Estimated by a model fitted to DFT

{"compound": "monoclinic ZrO2", "space_group": "P21/c", "system": "Mo on Zr's site next to Sr on Zr's site", "method": "surrogate HSE06", "E_b (n-type limit, E_F = E_c, positive means attraction) [eV]": -0.26}
{"compound": "diamond cubic Si", "space_group": "Fd-3m", "system": "Zn on Si's site next to interstitial Cl", "method": "surrogate HSE06", "E_b (neutral defects, positive means attraction) [eV]": 2.12}
{"compound": "CaF2", "space_group": "Fm-3m", "system": "Sn on Ca's site next to interstitial Cu", "method": "estimated HSE06", "remark": "shallow levels aren't counted", "ε(+3/+1) − E_v [eV]": 4.72}
{"compound": "ordered Hf0.5Zr0.5O2", "space_group": "Pc, no. 7", "system": "complex formed by hafnium-site lanthanum and zirconium-site barium (La_{Hf}–Ba_{Zr}), compositionally ordered alloy", "method": "estimated HSE06", "remark": "shallow levels aren't counted", "ε(+2/+1) − E_v [eV]": 0.55}
{"compound": "4H-SiC", "space_group": "P63mc", "system": "Cl on C's site next to F on C's site", "method": "surrogate HSE06", "E_b ((Cl_{C}–F_{C})^• formed from Cl_{C}^× + F_{C}^•, positive means attraction) [eV]": 1.51}
{"compound": "zinc-blende indium phosphide", "space_group": "F-43m, no. 216", "system": "complex formed by indium-site hafnium and indium-site beryllium (Hf_{In}–Be_{In})", "method": "ML-predicted HSE06", "E_b (neutral defects, positive means attraction) [eV]": 1.64}
{"compound": "beta-gallium oxide", "space_group": "C2/m, no. 12", "system": "complex formed by gallium-site boron and gallium-site arsenic (B_{Ga}–As_{Ga})", "method": "ML-HSE06", "remark": "shallow levels aren't counted", "ε(+2/0) − E_v [eV]": 2.88}
{"compound": "ceria (CeO2)", "space_group": "Fm-3m, no. 225", "system": "complex formed by the carbon interstitial and cerium-site beryllium (C_{i}–Be_{Ce})", "method": "ML-HSE06", "E_b ((Be_{Ce}–C_{i})^•••• formed from Be_{Ce}^× + C_{i}^••••, positive means attraction) [eV]": 2.36}
{"compound": "boron nitride (BN)", "space_group": "P63/mmc, no. 194", "system": "interstitial chromium diffusion, hexagonal, q=+3", "method": "surrogate r2SCAN", "migration barrier [eV]": 0.92}
{"compound": "low quartz (silica)", "system": "complex formed by the fluorine interstitial and silicon-site sodium (F_{i}–Na_{Si})", "method": "estimated HSE06", "E_b (p-type limit, E_F = E_v, positive means attraction) [eV]": 1.48}
{"compound": "alpha-quartz germanium dioxide", "system": "complex formed by the copper interstitial and the copper interstitial (Cu_{i}–Cu_{i})", "method": "ML-predicted HSE06", "remark": "shallow levels aren't counted", "ε(+3/+2) − E_v [eV]": 0.75}
{"compound": "w-aluminum nitride", "system": "complex formed by nitrogen-site gallium and nitrogen-site carbon (Ga_{N}–C_{N})", "method": "surrogate HSE06", "remark": "shallow levels aren't counted", "ε(+3/+2) − E_v [eV]": 1.44}
{"compound": "A-type lanthanum oxide", "system": "complex formed by the cobalt interstitial and lanthanum-site tantalum (Co_{i}–Ta_{La})", "method": "ML-estimated HSE06", "remark": "shallow levels aren't counted", "ε(+3/+2) − E_v [eV]": 3.87}
{"compound": "WS2", "space_group": "P63/mmc", "system": "P migration by the interstitial mechanism, bulk 2H, charge +1", "method": "ML-HSE06", "migration barrier [eV]": 0.97}
{"compound": "wurtzite BeO", "space_group": "P63mc", "system": "In on Be's site next to Sc on Be's site", "method": "ML-estimated HSE06", "E_b ((In_{Be}–Sc_{Be})′ formed from In_{Be}′ + Sc_{Be}^×, positive means attraction) [eV]": 1.61}
{"compound": "IGZO (InGaZnO4)", "space_group": "P2/m, no. 10", "system": "complex formed by zinc-site antimony and indium-site hafnium (Sb_{Zn}–Hf_{In}), compositionally ordered alloy", "method": "surrogate HSE06", "remark": "shallow levels aren't counted", "ε(+4/+2) − E_v [eV]": 1.83}